ScAu on diamond(110) by ML-r2SCAN -> interface energy 3.16 J/m²
Ti2Co2PdIn5 (space group P2/m) by ML-r2SCAN -> predicted band gap 0.00 eV